Estimates, from a fitted model

For each compound: ML-estimated forbidden gap [eV]; ML-estimated shear modulus [GPa]; ML-estimated total thermal conductivity [W/mK]; ML-estimated linear thermal expansion coefficient [10⁻⁶/K]
Sr7.2063Zn0.8007Ge2.043Bi7.949Se24: 0.84 19.4 0.434 16.2
InSnPO: 0.77 25.4 4.84 11.6
PbTe0.5O0.35S0.069As0.081: 0.65 19.3 0.59 18.5
Cs3Ti2F9: 2.66 14.1 0.98 24.0
Pb0.97Na0.03Se: 0.29 25.7 1.53 19.8
Ag8GeO6: 1.47 17.0 0.96 12.4
P0.9O0.1: 1.51 18.0 4.42 12.2
RbY3Se5: 2.03 21.4 1.60 13.6
Tl4PbS3: 0.85 12.5 0.59 21.4
K0.25Na0.75CeSe4 (#125): 1.46 17.2 1.05 20.2
Na2Hg3(GeTe4)2: 0.94 8.7 0.441 19.3
CsH2(ClO3)3: 7.77 7.0 1.10 49.1
NiMn3(OF2)2: 5.04 42.0 3.73 12.2
RbCsPtI6: 1.28 5.8 0.52 41.7
Zr0.9Ge0.1S2: 1.78 24.9 3.38 11.6
La2GaN3: 2.29 62 3.28 9.7